Crystal; Space group; System; Method; Remark; Result
K₃CO₃F; R3̄c, no. 167; -; ML-r2SCAN; without LO-TO splitting; highest-frequency Γ mode without LO–TO splitting 1395 cm^-1
barium magnesium oxide Ba₂MgO₃; C2/c, no. 15; (010) surface plane; ML-r2SCAN; -; ΔE_OH* (r2SCAN) 0.53 eV